Within ML-r2SCAN+rVV10 and r2SCAN, BaSbTe (Cm, no. 8) is found to have an electron polaron mass of 0.353 m_e.
Within ML-r2SCAN, Cs2RbBO3 (C2/m) is found to have an electron polaron mass of 1.12 m_e.
Gd(OH)₂Cl (P2₁/m, no. 11) was studied in ML-r2SCAN+rVV10 and r2SCAN, where its electron polaron mass equals 8.4 m_e.
LaAgTeSe (P2₁/c, no. 14) was studied in ML-r2SCAN, where its electron polaron mass equals 0.50 m_e.
Within ML-r2SCAN+rVV10 and r2SCAN, Ba₂CaAl₂As₄ (C2/m, no. 12) is found to have an electron polaron mass of 0.362 m_e.
scheelite yttrium phosphate was studied in ML-r2SCAN, where its electron polaron mass equals 9.7 m_e.
Within ML-r2SCAN+rVV10 and r2SCAN, BaSr₂Zr₄Se₂S₉ (Cmc2₁, no. 36) is found to have an electron polaron mass of 0.76 m_e.
Mo₂HfSi (Fm3̄m, no. 225) was studied in ML-r2SCAN, where its electron polaron mass equals 0.49 m_e.
Na3SrB5O10 (R3) was studied in ML-r2SCAN, where its electron polaron mass equals 1.16 m_e.
CdBeSe₂ (I4̄2d, no. 122) was studied in ML-r2SCAN, where its electron polaron mass equals 0.201 m_e.
Within ML-r2SCAN, Na₃Sr(TiO₃)(PO₄) (P2₁, no. 4) is found to have an electron polaron mass of 14.0 m_e.
Ba₆YGa(BO₃)₆ (R3̄, no. 148) was studied in ML-r2SCAN, where its electron polaron mass equals 1.17 m_e.
Within ML-r2SCAN+rVV10 and r2SCAN, Sr₂CaAl₂P₄ (C2/m, no. 12) is found to have an electron polaron mass of 0.41 m_e.
Within ML-r2SCAN, hafnium tungstate (Pmn2₁, no. 31) is found to have an electron polaron mass of 1.68 m_e.
bismuth tellurochloride (P3m1, no. 156) was studied in ML-r2SCAN+rVV10 and r2SCAN, where its electron polaron mass equals 0.333 m_e.
K₄Na₂CdHg₂Br₁₂ (Pbam, no. 55) was studied in ML-r2SCAN, where its electron polaron mass equals 0.91 m_e.